According to ML-r2SCAN+rVV10, a neutral Mg vacancy in MgCdS2 (space group I-42d) (Mg-rich) has a formation energy of 6.31 eV. At the ML-r2SCAN level, a dilute Au dopant in β-wolfram shows a heat of solution with respect to the pure elemental solute of 1.41 eV. At the ML-r2SCAN with hybrid band edges level, the Al0.8Ta0.2O1.7–1L-WSe2 interface (remark: a learned potential made the glass; this method failed a lab check) shows a conduction band discontinuity (Al0.8Ta0.2O1.7 relative to WSe2) of 1.20 eV. At the ML-r2SCAN level, Y2Rh2Cu (space group Immm, No. 71) shows a plasma frequency ω_p of 3.97 eV. According to ML-r2SCAN+rVV10, SiMgBON glass (22 at.% Si, 17.8 at.% Mg, 2.5 at.% B, 42.1 at.% O and 15.6 at.% N) (remark: a learned potential made the glass) has a tensile modulus of 121 GPa. At the ML-HSE06+SOC level, the Ga0.125In0.875As/In0.25Al0.75As0.25Sb0.75 interface (substrate: InP(001)) (remark: this method failed a lab check) shows a valence-band edge of In0.875Ga0.125As above that of In0.25Al0.75As0.25Sb0.75 of -0.35 eV. According to ML-r2SCAN with HSE06 band edges, substitutional sodium on the potassium site in K2CO3 (salt of tartar) (space group C2/c, No. 15) (in the growth that favours it most) (remark: further charges may be stable) has a formation energy (E_F = E_g/2) of -0.05 eV. At the ML-r2SCAN level, Ba2Zr4Ga3S12 (space group R-3m, No. 166) shows a Drude plasma frequency calculated with r2SCAN of 1.75 eV. According to ML-r2SCAN, Sr2Pd4AgSn3(112) (space group P-4m2, No. 115) has an E_vac − E_F of 3.73 eV. At the ML-r2SCAN level, Ca2Dy2Zn3O11 (space group C2/m, No. 12) shows a hole effective mass m_p* of 2.22 m₀. At the ML-r2SCAN+rVV10 level, FrK4H5 (space group C2/m, No. 12) shows a hole effective mass m_p* of 1.77 m₀. At the ML-r2SCAN+rVV10 level, K2Ba2Zr2W2Br3O9(10-10) (space group P63mc, No. 186) shows an E_vac − E_F of 2.90 eV. At the ML-r2SCAN level, BeAg3B3Pt14 (space group P-1, No. 2) shows a formation energy of -0.23 eV/atom. At the ML model of a learned potential level, Si-S-Ga glass (42 at.% S and 8 at.% Ga, balance Si) shows a mass density (ρ) of 2.59 g/cm³. At the ML-r2SCAN+U level, Cu2CoGeO5 (space group C2/m, No. 12) (remark: without LO-TO splitting) shows a highest phonon wavenumber at q = 0 (without LO–TO splitting) of 759 1/cm. At the ML-r2SCAN level, Sr3W on HfO2 (remark: a learned potential made the glass; this method failed a lab check) shows an EWF of 3.25 eV. At the ML-r2SCAN+D3 level, S-As-Ge-Ga glass (28 at.% As, 18 at.% Ge and 6 at.% Ga, balance S) (remark: a learned potential made the glass) shows a ΔE_f of -0.19 eV/atom. At the ML-r2SCAN+rVV10 with HSE06 band edges level, substitutional nitrogen on the oxygen site in WO(P2O7) (space group C2/m, No. 12) (remark: further charges may be stable) shows a charge-state transition level (0/+) referenced to the VBM of 0.60 eV. At the ML-PBEsol level, FeRh2Ca3 (space group Cmmm, No. 65) shows a bulk modulus K of 60 GPa. At the ML-r2SCAN+rVV10 with HSE06 band edges level, the Ag(110)/1L-α-In2Se3 (octahedral In down) contact (remark: this method failed a lab check) shows a Φ_Bn of -0.57 eV. According to ML-r2SCAN+rVV10, monolayer ZrS2 on Td-MoTe2 has an unrelaxed W_sep of 0.27 J m-2. According to ML-r2SCAN with HSE06's shift, zirconium lanthanum titanium oxide glass (Zr0.46La0.35Ti0.19O1.825) (remark: a learned potential made the glass; this method failed a lab check) has a predicted Tauc gap energy E_T of 4.62 eV. According to ML-r2SCAN, In3Ga27Sn2O48 (space group P1, No. 1) has a CBM effective mass of 0.37 m₀. At the ML-r2SCAN level, CsGd2CuTe4(20-1) (space group C2/m, No. 12) shows a specific surface energy of 0.29 J m-2. At the ML-r2SCAN with HSE06 band edges level, substitutional chlorine on the oxygen site in olivine-type dicalcium germanate (in the growth that favours it most) (remark: further charges may be stable) shows a formation energy (E_F = E_g/2) of 0.95 eV. According to an ML model of a dielectric-dependent hybrid+SOC, the LaSc0.25Ga0.75O3/AgNbO3 interface (substrate: LaAl0.75Sc0.25O3(001)) (remark: this method failed a lab check) has a conduction-band edge of AgNbO3 above that of LaGa0.75Sc0.25O3 of -3.38 eV. According to ML-r2SCAN, SrCaHf2N4 (space group P4mm) (at 300 K) has a lattice contribution to thermal conductivity in the isotopically pure limit of 5.2 W/mK. At the ML-r2SCAN level, Nd3Cu3Sb4(110) (space group I-43d, No. 220) (from the bulk band edges) (remark: 4f levels left out) shows an E_vac − E_VBM of 4.41 eV. At the ML-r2SCAN with HSE06 band edges level, diamond(001) with a PdGa overlayer (remark: this method failed a lab check) shows a Φ_Bn of 4.61 eV. According to ML-HSE06, an oxygen interstitial in Li5VO5 (space group C2/m, No. 12) (remark: further charges may be stable) has a charge-state transition level (-/0) referenced to the VBM of 2.11 eV. According to ML-r2SCAN, a neutral vacancy on the cobalt sublattice in Co7PdSi16 (space group Fm-3m, No. 225) (Co-rich) has a formation energy of 1.98 eV. At the ML-r2SCAN with hybrid band edges level, amorphous P2Zr2O9 on InGaAs2 (remark: a learned potential made the glass; this method failed a lab check) shows a conduction band discontinuity (P2Zr2O9 relative to InGaAs2) of 3.45 eV.